Estimates for ideal, clean interfaces

compound & functional & remark & W$_{sep}$ [J m-2] \\
\hline
NiAl(110) on VSi2(0001) (C40 structure) & estimated r2SCAN+rVV10 & this method has passed no lab check, and failed one on pairs that react & 3.3 \\
cubic ZnRh$_2$O$_4$ (100) deposited on cubic NaCl (100) & estimated r2SCAN+rVV10 & - & 0.69 \\
tetragonal CoSn$_2$ (100) deposited on monoclinic TaAs$_2$ (20$\bar{1}$) & estimated r2SCAN+rVV10 & - & 1.32 \\
hexagonal MoSe$_2$ (0001) deposited on trigonal Ba$_3$MgNb$_2$O$_9$ (10$\bar{1}$2) & estimated r2SCAN+rVV10 & - & 0.39 \\
tetragonal MnAl (001) deposited on cubic NaCl (100) & estimated r2SCAN+rVV10 & this method failed a lab check: work of separation & 0.47 \\
tetragonal NbIr (101) deposited on SiO$_2$ (101) [P4$_1$2$_1$2] & estimated r2SCAN+rVV10 & this method failed a lab check: work of separation & 2.92 \\
cubic YH$_2$ (110) deposited on orthorhombic Ca$_2$GeO$_4$ (010) & estimated r2SCAN+rVV10 & this method failed a lab check: work of separation & 1.49 \\
V(110) on ZnTiO3(0001) (ilmenite structure) & estimated r2SCAN+rVV10 & this method failed a lab check: a work of adhesion's change between two substrates & 2.13 \\
tetragonal SrHCl (001) deposited on tetragonal HgCdTe$_2$ (001) [zincblende (100)] & estimated r2SCAN+rVV10 & - & 0.19 \\
Cmcm TaB(010) on I41/amd ScPO4(110) & estimated r2SCAN+rVV10 & this method failed a lab check: work of separation & 1.86 \\
tetragonal In (110) deposited on hexagonal Zr$_5$Si$_3$ (10$\bar{1}$0) & estimated r2SCAN+rVV10 & - & 2.72 \\
F-43m CuCl(100) on Fm-3m MgSe(100) & estimated r2SCAN+rVV10 & - & 0.71 \\